Surrogate-model predictions

According to ML-predicted HSE06, a B_C substitution paired with substitutional Ga on the C sublattice in 3C-SiC in F-43m (remark: shallow levels aren't counted) has a -1/-2 level, VBM-referenced of 2.04 eV. According to ML-HSE06, Li replacing a Ga atom paired with a Si_N substitution in wurtzite GaN (remark: shallow levels aren't counted) has a -1/-2 level below the conduction band minimum of 0.88 eV.